# Surrogate-model predictions (not first-principles results)

We ran ML-r²SCAN on AlPt6Sn in P4/mmm and found that its Im ε_inter at ħω = 1.5 eV is 34.9.
We ran ML-r²SCAN on Ru4Pd5Sn8La3 in #11 and found that its D(EF) is 0.476 per eV per atom.
When La4Pd2Ag5 in P2/m is calculated with ML-r²SCAN, the L* value is 75.5.
We ran ML-r²SCAN on WPbBa2O6 in #225 and found that its average ħω_LO is 51.4 meV.
When ZrOSe in #198 is calculated with ML-HSE06, the electronic polarisability is 8.3 Å³ per formula unit.
When CaAg2GeS4 in #36 is calculated with ML-r²SCAN, the estimated direct-gap volume deformation potential aV is -1.37 eV.
When potassium orthostannate in #2 is calculated with ML-r²SCAN, the estimated lowest direct energy gap with spin–orbit effects is 2.99 eV.
We ran ML-HSE06 with spin–orbit coupling on In0.875Al0.125As0.875P0.125/In0.9375Ga0.0625As0.25P0.75 grown on In0.625Al0.375As(001) and found that its estimated Eg(In0.9375Ga0.0625As0.25P0.75) is 1.07 eV.
We ran ML-r²SCAN+rVV10 shifted to the HSE06 gap on MnBaBrF in #129 and found that its RI at 589 nm (along c) is 1.94.
When Sr2RhPd4Sb3 in P-4m2 is calculated with ML-r²SCAN, the Im ε_inter at ħω = 5 eV is 6.07.
We ran ML-r²SCAN on Al3Nb2V4B3 in #15 and found that its density of states at the Fermi energy is 0.462 per eV per atom.
We ran ML-r²SCAN+rVV10 on ScLa16SbTe8S6 in #164 and found that its Im ε_inter at ħω = 0.75 eV is 37.1.
We ran ML-r²SCAN on YIrSb in P63mc and found that its Im ε_inter at ħω = 1.25 eV is 13.5.
When InBeNaCl4 in #11 is calculated with ML-r²SCAN+rVV10, the VB1–VB2 splitting is 0.051 eV.
We ran ML-r²SCAN on Ni5Cu5MnZr4Ca in #8 and found that its Im ε_inter at ħω = 0.75 eV is 50.6.
When LaCoP in P63/mmc is calculated with ML-r²SCAN, the atomic volume is 19.1 Å^3/atom.
When NbSe4 in #2 is calculated with ML-r²SCAN+rVV10, the F_vib(100 K) is 24.5 meV/atom.
When CdO(100) on tetragonal BaTiO3(100) is calculated with ML-r²SCAN+rVV10, the interface dipole Δ is -1.71 eV.
When Vac_Te in ZnCd2Te2S in #36 (in the growth that favours it most) is calculated with ML-r²SCAN+rVV10 with HSE06 band edges (remark: further charges may be stable), the formation energy E_f of the defect with charge -1 for a Fermi level at the top of the valence band is 3.33 eV.
We ran ML-r²SCAN on PdCrCo in Amm2 and found that its absolute spin polarisation at the Fermi level is 0.7 %.
We ran ML-r²SCAN+rVV10 on Ca2CuP in P21/m and found that its magnetic moment is 0.000 Bohr magnetons per atom.
When CrZr2VO5N in P1 is calculated with ML-r²SCAN, the min(E_non-FM) − EFM is -157 meV per magnetic atom.
We ran ML-r²SCAN shifted to the HSE06 gap on AgK2SbO4 in #123 and found that its estimated onset energy in excess of the band gap Eg is 1.272 eV.
We ran ML-r²SCAN with spin–orbit coupling on TiAs4O12 in #15 and found that its magnitude of the valence-band spin splitting is 0.00 meV.
We ran ML-r²SCAN on Fe9Ga9Nb4TiLa in #123 and found that its Im ε_inter at ħω = 1.5 eV is 29.4.
When PdCoO2(01-15) on Pd(110) is calculated with ML-r²SCAN+rVV10, the ΔΦ (PdCoO2 relative to Pd) is -0.11 eV.
When CaGa5 in P-62m is calculated with ML-r²SCAN, the reflectivity at 633 nm is 72.8 %.
When lithium gallate in #26 is calculated with ML-r²SCAN, the F_vib(298 K) is 55 meV/atom.
We ran ML-r²SCAN on SnPtCa2 in #123 and found that its Im ε_inter at ħω = 2 eV is 8.2.
We ran ML-r²SCAN on ZnMgS2 in #8 and found that its electronic polarisability is 10.8 Å³ per formula unit.
We ran ML-r²SCAN on Ru4MoCu6Ga13Nd4 in #164 and found that its localised surface plasmon Q factor (−ε1/ε2) for 633 nm light is 0.05.
When CdSnS2 in Pnma is calculated with ML-HSE06+D3, the estimated smallest direct gap is 2.06 eV.